Estimates, from a fitted model

For each compound: ML-estimated energy gap [eV]; ML-estimated formation enthalpy [eV/atom]; ML-estimated total thermal conductivity [W/(m K)]; ML-estimated bulk modulus B [GPa]
Mo₀.₇W₀.₃S₀.₆₂Se₁.₃₈: 1.66, -0.79, 21, 52
LiYHgTe₃: 1.32, -1.02, 0.69, 32.8
Ca3PtNiO6: 2.40, -2.27, 2.3, 141
BaZnSnSe₄: 2.28, -1.13, 0.9, 28.7
Ni₀.₀₆Co₁.₉₄As₂O₇: 3.39, -1.44, 4.0, 103
Sr0.85Pb0.15Se: 2.40, -2.00, 1.4, 46.4
BaLi₂Si₂S₆: 4.08, -1.40, 1.1, 33.3
Zn₂WO₅: 3.61, -1.99, 2.8, 103